## Gd3ScTa12O36 (Cm)
ML-r2SCAN results
maximum on-site magnetic moment: 7.0 Bohr magnetons